Estimates from a network trained on simulations for materials that may not exist (not calculations):

When the PbZrO$_{3}$/La$_{0.5}$Bi$_{0.5}$Sc$_{0.5}$Lu$_{0.5}$O$_{3}$ heterojunction grown on SrZrO$_{3}$(001) is calculated with an ML model of a dielectric-dependent hybrid+SOC (remark: this method failed a lab check), the electron barrier from the first layer into the second is 0.35 eV.

When the LaScO$_{3}$/Pb$_{0.5}$Ca$_{0.5}$ZrO$_{3}$ heterojunction grown on BiInO$_{3}$(001) is calculated with an ML model of a dielectric-dependent hybrid+SOC (remark: this method failed a lab check), the electron barrier from the first layer into the second is -0.91 eV.

We ran an ML model of a dielectric-dependent hybrid+SOC on the β-Al$_{0.25}$In$_{0.5}$Ga$_{1.25}$O$_{3}$/β-Ga$_{2}$O$_{3}$ heterojunction grown on β-AlGaO$_{3}$(010) (remark: this method failed a lab check) and found that its electron barrier from the first layer into the second is 0.39 eV.

When the LaScO$_{3}$/NaSbO$_{3}$ heterojunction grown on PbHfO$_{3}$(001) is calculated with an ML model of a dielectric-dependent hybrid+SOC (remark: this method failed a lab check), the electron barrier from the first layer into the second is -3.99 eV.

We ran an ML model of a dielectric-dependent hybrid+SOC on K0.5Ag0.5NbO3/LaLuO3 on SrTiO3(001) (remark: this method failed a lab check) and found that its electron barrier from the first layer into the second is 3.95 eV.

When the PbTi$_{0.25}$Zr$_{0.75}$O$_{3}$/BaSn$_{0.25}$Hf$_{0.75}$O$_{3}$ heterojunction grown on Y$_{0.5}$Bi$_{0.5}$LuO$_{3}$(001) is calculated with an ML model of a dielectric-dependent hybrid+SOC (remark: this method failed a lab check), the electron barrier from the first layer into the second is 1.84 eV.

We ran an ML model of a dielectric-dependent hybrid+SOC on the PbTiO$_{3}$/KSb$_{0.75}$Ta$_{0.25}$O$_{3}$ heterojunction grown on SrTiO$_{3}$(001) (remark: this method failed a lab check) and found that its electron barrier from the first layer into the second is -0.62 eV.

When the β-Ga$_{2}$O$_{3}$/β-Sc$_{0.25}$In$_{0.25}$Ga$_{1.5}$O$_{3}$ heterojunction grown on β-Ga$_{2}$O$_{3}$(010) is calculated with an ML model of a dielectric-dependent hybrid+SOC (remark: this method failed a lab check), the electron barrier from the first layer into the second is 0.03 eV.